## HfSe3(001) [P21/m] with a Ti(10-10) [P63/mmc] overlayer
ML-r2SCAN+rVV10 with HSE06 band edges results
remark: this method failed a lab check
E_c − E_F at the interface: -0.09 eV

## Pd4Au2Zn3 (C2/m)
ML-DFT (r2SCAN) results
incompressibility: 156 GPa

## glassy Ge–Sb–Se (56 at.% Ge, 26 at.% Sb and 18 at.% Se)
ML-r2SCAN with HSE06's shift results
remark: a learned potential made the glass; this method failed a lab check
predicted Tauc bandgap E_g: 0.30 eV

## NaZnN (R3m)
ML-vdW-DF3-opt2 results
ΔE_f: -0.09 eV per atom